# Properties predicted by machine learning for real and hypothetical materials (not calculations)

Q: What does ML-r2SCAN meta-GGA give for Nd₂HfNi₂ [P4/mbm]?
A: The bulk modulus K is 79 GPa.

Q: What does ML-r2SCAN meta-GGA give for YPdAl₂ [P4₂/mmc]?
A: The bulk modulus K is 99 GPa.

Task: estimate the ML-r2SCAN meta-GGA result for Ba₂ScZn₁₁Ga₂Pt₁₄ [P-42m].
Answer: plasma frequency ω_p 4.11 eV

Q: What does ML-r2SCAN meta-GGA give for LaLuMgIn [F-43m]?
A: The plasma frequency ω_p is 3.08 eV.